Estimated by a model fitted to DFT

Cmcm CsCuO(110) on P-3m1 Ba3MgNb2O9(0001) was studied in ML-estimated r²SCAN+rVV10, where its work of separation equals 1.07 J/m².

Within ML-estimated r²SCAN+rVV10, R-3m Ba3V2O8(01-12) on Immm Na2PtO2(010) is found to have a work of separation of 0.69 J/m².

Within ML-estimated r²SCAN+rVV10, P6/mmm YGa2(0001) on Pnma K2SO4(001) (remark: this method failed a lab check: work of separation) is found to have a work of separation of 0.65 J/m².

hexagonal NbSe₂ (0001) grown on orthorhombic Ir₂Si (001) was studied in ML-estimated r²SCAN+rVV10, where its work of separation equals 1.28 J/m².

Within ML-estimated r²SCAN+rVV10, cubic Si (100) grown on tetragonal AgAuF₄ (100) is found to have a work of separation of 3.85 J/m².

Within ML-estimated r²SCAN+rVV10, bcc Nb (100) grown on tetragonal Zr₂Ni (211) is found to have a work of separation of 3.77 J/m².

perovskite Ti₃AlN (110) grown on delafossite CuCrO₂ (112̄0) was studied in ML-estimated r²SCAN+rVV10 (remark: this method failed a lab check: work of separation), where its work of separation equals 3.43 J/m².

Within ML-estimated r²SCAN+rVV10, Fm-3m Be2C(111) on Pm-3m TlCl(110) is found to have a work of separation of 0.48 J/m².

a CuAu (101)/LiNbO₃ (112̄0) stack was studied in ML-estimated r²SCAN+rVV10 (remark: this method failed a lab check: a work of adhesion's change between two substrates), where its work of separation equals 1.05 J/m².

Within ML-estimated r²SCAN+rVV10, rhombohedral PdCoO₂ (0001) grown on cubic YH₂ (111) is found to have a work of separation of 4.76 J/m².

chalcopyrite CuBS₂ (110) grown on NaCl-type LiH (100) was studied in ML-estimated r²SCAN+rVV10, where its work of separation equals 0.37 J/m².

Within ML-estimated r²SCAN+rVV10, monoclinic Sr₂Ru₃O₁₀ (100) grown on orthorhombic Pd₇Se₄ (110) is found to have a work of separation of 1.37 J/m².